Estimated by a model fitted to DFT

According to ML-predicted r²SCAN+rVV10, P63mc Ru7B3(10-10) on R-3m Bi(01-12) has an interfacial work of separation of 2.52 J/m2.

According to ML-predicted r²SCAN+rVV10, a film of Co(111) (Fm-3m) on Bi2Te3(0001) (R-3m) (remark: this method failed a lab check: work of separation) has an interfacial work of separation of 1.29 J/m2.

At the ML-predicted r²SCAN+rVV10 level, a film of VTc(111) (Pm-3m) on TaB(111) (Cmcm) shows an interfacial work of separation of 5.25 J/m2.

At the ML-predicted r²SCAN+rVV10 level, Zn(0001) on RhSi(110) (FeSi structure) (remark: this method has passed no lab check, and failed one on pairs that react) shows an interfacial work of separation of 1.92 J/m2.

At the ML-predicted r²SCAN+rVV10 level, Fm-3m NdN(100) on R-3m RbDyO2(0001) shows an interfacial work of separation of 0.24 J/m2.

According to ML-predicted r²SCAN+rVV10, a film of CoPt(001) (P4/mmm) on Sr2ZnN2(110) (I4/mmm) (remark: this method failed a lab check: work of separation) has an interfacial work of separation of 2.33 J/m2.

At the ML-predicted r²SCAN+rVV10 level, a film of HoMg(100) (Pm-3m) on LaSeF(10-10) (P63/mmc) (remark: this method failed a lab check: work of separation) shows an interfacial work of separation of 1.7 J/m2.

According to ML-predicted r²SCAN+rVV10, a film of Cu3NbS4(110) (P-43m) on LaTaO4(100) (P21/c) has an interfacial work of separation of 0.8 J/m2.

At the ML-predicted r²SCAN+rVV10 level, a film of CuAl2(101) (I4/mcm) on BiTi8O7(010) (Cmmm) shows an interfacial work of separation of 1.6 J/m2.

At the ML-predicted r²SCAN+rVV10 level, a film of RuO2(100) (P42/mnm) on Pb(111) (Fm-3m) shows an interfacial work of separation of 1.16 J/m2.

At the ML-predicted r²SCAN+rVV10 level, a film of ScGe(010) (Cmcm) on Ta2Se3(10-1) (P21/m) shows an interfacial work of separation of 1.07 J/m2.

According to ML-predicted r²SCAN+rVV10, a film of TaB2(10-11) (P6/mmm) on SrBi2O4(100) (C2/m) (remark: this method failed a lab check: work of separation) has an interfacial work of separation of 0.73 J/m2.

According to ML-predicted r²SCAN+rVV10, a film of Co2FeAl(100) (Fm-3m) on TaAs(001) (I41md) has an interfacial work of separation of 4.82 J/m2.

According to ML-predicted r²SCAN+rVV10, a film of Ag3AsS4(010) (Pmn21) on YNbO4(22-1) (C2/c) has an interfacial work of separation of 0.69 J/m2.

According to ML-predicted r²SCAN+rVV10, a film of PtIn2(110) (Fm-3m) on RbPrSe2(10-14) (R-3m) (remark: this method failed a lab check: work of separation) has an interfacial work of separation of 0.72 J/m2.

At the ML-predicted r²SCAN+rVV10 level, a film of Nb3Au(110) (Pm-3n) on ErMg(100) (Pm-3m) shows an interfacial work of separation of 3.32 J/m2.

According to ML-predicted r²SCAN+rVV10, a film of Cu(100) (Fm-3m) on CoSn2(110) (I4/mcm) has an interfacial work of separation of 2.23 J/m2.

At the ML-predicted r²SCAN+rVV10 level, Im-3m Fe(110) on I4/mcm Ni2B(110) shows an interfacial work of separation of 4.41 J/m2.

According to ML-predicted r²SCAN+rVV10, a film of K2SnCl6(100) (Fm-3m) on AcOCl(001) (P4/nmm) has an interfacial work of separation of 0.3 J/m2.

According to ML-predicted r²SCAN+rVV10, a film of SnO(001) (P4/nmm) on Cu2ZnSnS4(001) (I-4) has an interfacial work of separation of 0.66 J/m2.

At the ML-predicted r²SCAN+rVV10 level, a film of CoSn(20-21) (P6/mmm) on TmTl(110) (Pm-3m) shows an interfacial work of separation of 2.2 J/m2.

At the ML-predicted r²SCAN+rVV10 level, a film of Sn(110) (I41/amd) on Gd2BiO2(101) (I4/mmm) shows an interfacial work of separation of 0.79 J/m2.

According to ML-predicted r²SCAN+rVV10, Pmmn RuB2(110) on Pm-3n V3Ge(110) has an interfacial work of separation of 5.37 J/m2.

At the ML-predicted r²SCAN+rVV10 level, a film of B6As(10-11) (R-3m) on HfO2(100) (P42/nmc) shows an interfacial work of separation of 1.34 J/m2.

According to ML-predicted r²SCAN+rVV10, a film of SrSn2As2(0001) (R-3m) on YSi(001) (Cmcm) has an interfacial work of separation of 0.82 J/m2.

At the ML-predicted r²SCAN+rVV10 level, a film of ZrB2(11-20) (P6/mmm) on IrGe(011) (Pnma) shows an interfacial work of separation of 4.3 J/m2.

At the ML-predicted r²SCAN+rVV10 level, CuAu(101) on a Ti5Si3(10−10) (Mn5Si3 type) substrate (remark: this method has passed no lab check, and failed one on pairs that react) shows an interfacial work of separation of 3.44 J/m2.

According to ML-predicted r²SCAN+rVV10, a film of CsN3(101) (I4/mcm) on RbSmSe2(10-11) (R-3m) has an interfacial work of separation of 0.53 J/m2.

According to ML-predicted r²SCAN+rVV10, Pt(001) on a TaN-terminated TaN(11−21) (ε-TaN structure) substrate (remark: this method has passed no lab check, and failed one on pairs that react) has an interfacial work of separation of 4.02 J/m2.

At the ML-predicted r²SCAN+rVV10 level, P63/mmc Ti2GaN(10-10) on P42/mnm ZnF2(110) (remark: this method failed a lab check: work of separation) shows an interfacial work of separation of 1.29 J/m2.

According to ML-predicted r²SCAN+rVV10, a film of WN(0001) (P-6m2) on Al(110) (Fm-3m) has an interfacial work of separation of 4.35 J/m2.

At the ML-predicted r²SCAN+rVV10 level, Pm-3m TiTc(110) on P42/mnm RuO2(110) shows an interfacial work of separation of 4.49 J/m2.